Machine-learning estimates, not calculations

| formula | symmetry | system | functional | result |
|---|---|---|---|---|
| m-HfO2 | - | beryllium–barium complex (Be(Hf)–Ba(Hf)) | ML-HSE06 hybrid DFT | Eb (> 0 is attractive) for neutral pair from neutral constituents 2.59 eV |
| beta-Ga2O3 | C2/m, no. 12 | vacancy–selenium complex (V(Ga)–Se(O)) | ML-predicted HSE06 hybrid DFT | Eb (> 0 is attractive) for Se(O)^+2 + V(Ga)^+1 -> (Se(O)–V(Ga))^+3 6.22 eV |